| crystal | space group | case | method | remark | result |
|---|---|---|---|---|---|
| radium carbonate | Pnma | - | ML-r2SCAN | - | shear modulus 20.1 GPa |
| HfNiH3 | Fmmm | (021) surface | ML-r2SCAN | - | adsorption energy of H by r2SCAN -0.40 eV |
| Be$_{2}$ZnCdSe$_{4}$ | Pna2$_{1}$ | 300 K | ML-r2SCAN | - | isotopically pure lattice thermal conductivity 8.1 W/(m K) |
| AuPd$_{5}$ | F$\bar{4}$3m | - | ML-r2SCAN | without LO-TO splitting | top optical phonon 228 cm-1 |